Pd8Te in I4/mmm, (301) surface
functional: ML-r2SCAN
work function: 5.01 eV

amorphous Al0.8Zr0.2O1.6 on monolayer WSe2
functional: ML-r2SCAN with hybrid band edges
remark: a learned potential made the glass; this method failed a lab check
electron barrier: 1.47 eV

hexagonal ZnO (zinc oxide) in P63mc, Co_Zn defect
functional: ML-r2SCAN with HSE06 band edges
remark: further charges may be stable
transition level above valence band (+1/0): 1.26 eV

triclinic Ni37Os2O40 (nickel osmium oxide) in P-1
functional: ML-r2SCAN+U
shear modulus: 95 GPa

triclinic C6H8ClN3O2 in P-1
functional: ML-r2SCAN+rVV10
mean electron effective mass: 6.1 electron masses

monoclinic BiAuO2 (bismuth gold oxide) in P21/m, W_Bi defect
functional: ML-HSE06
remark: further charges may be stable
transition level above valence band (+1/0): 1.59 eV

MgZrW3O12 in Pna21
functional: ML-r2SCAN
hole mass: 9.7 m_e

Fm-3m K2SnCl6(110) on P21/c La2SiO5(100)
functional: ML-r2SCAN+rVV10 with HSE06 band edges
valence offset (film less substrate): -1.61 eV

film of Gd2Ti2O7(110) on ScNbO4(110), coincidence cell 4
functional: ML-r2SCAN+rVV10 with HSE06 band edges
remark: 4f levels left out
valence offset (film less substrate): -0.02 eV

non-crystalline Si0.58Y0.42O1.79
functional: ML-r2SCAN
remark: a learned potential made the glass
formation energy: -3.29 eV/atom

hexagonal Zr6Al2ZnSn3O21 in P-62m, V_Al defect
functional: ML-DD-RSH-CAM
remark: further charges may be stable
transition level above valence band (+1/0): 1.23 eV

Sr4PoTi3Si4O20 in P-1
functional: ML-PBE0
remark: without LO-TO splitting
highest zone-center phonon frequency: 1061 cm⁻¹